Estimates, from a fitted model

Table. ML-estimated Young's modulus E [gigapascals].
Sr0.2Ni0.8CuAs2O7: 101
O2Sn3Ti3Zr2: 144
cubic Ba0.92Ni4Sb4.4Sn7.6 [Im-3, cubic]: 109
orthorhombic Fe0.35Co0.65B [Pnma, orthorhombic]: 355
O4RuZr: 238
Ta2S5: 70
Al0.9036N0.0184Ge0.104Ni0.974: 196
cubic CeV2 [Fd-3m, cubic]: 50
Hf0.38Nb0.62B2: 541
Gd1.8Y0.2Yb2Lu2Si6O21: 180
Zr0.96Hf0.04N0.935: 386
Cu2Mn: 117
Ba1.75Sr0.25YCu3O6.85: 160
Ag2AlMn2: 102
Y2Cu6Ge2Se3O19: 101
La0.98Co1.91Bi0.02As2: 141
Er2FeSe4: 67
monoclinic Sc0.48Gd1.52Si2O7 [C2/m, monoclinic]: 165
Mn3ReC: 283
Cr0.58Mo0.42B2: 437
Fe21Hg6La18Tb2: 57
Li2SiSm: 82
Mo3SbSi2: 271
CdH2: 37.7